Machine-learning estimates, not calculations

With ML-estimated HSE06, we obtain for vacancy-mediated vanadium diffusion on the carbon sublattice in 4H-silicon carbide (singly negative) a migration barrier of 4.55 eV.

Calculations on Ag on Hf's site next to interstitial Fe in monoclinic HfO2 [P21/c] with estimated HSE06 yield a complex binding energy with E_F at the conduction band's bottom of 0.25 eV.

With ML-estimated HSE06, we obtain for a complex of one Na atom in place of a host Al atom and the Si-on-Al substitution at nearest-neighbour separation in α-Al2O3 a stabilization energy of the pair in Na_Al(-2) + Si_Al(-1) → Na_Al–Si_Al(-3) of -0.21 eV.

Calculations on a Ge_Ga substitution paired with an extra, interstitial beryllium atom in wurtzite GaN with ML-HSE06 yield an energy gain upon Ge_Ga(+1) + Be_i(+2) + 2 e⁻ → Ge_Ga–Be_i(+1) of 0 eV.

Calculations on Se on the O sublattice in the first coordination shell of the Ge_In substitutional defect in bixbyite In2O3 with ML-estimated HSE06 (remark: shallow levels aren't counted) yield a transition level above valence band (+3/+1) of 1.03 eV.

With ML-predicted HSE06, we obtain for interstitial vanadium complexed with antisite B on the N sublattice in h-BN (remark: shallow levels aren't counted) a charge-state transition level (+2/+1) referenced to the VBM of 0.66 eV.

Calculations on the nearest-neighbour pair of a single Ba atom replacing Zr and one La atom in place of a host Zr atom in monoclinic ZrO2 [P21/c] with estimated HSE06 yield a fixed-charge binding energy (q = +1) of 0.44 eV.

With ML-estimated HSE06, we obtain for a vacancy of Ga next to interstitial Li in beta-Ga2O3 [C2/m] a Fermi-level-dependent binding energy at mid-gap of 2.8 eV.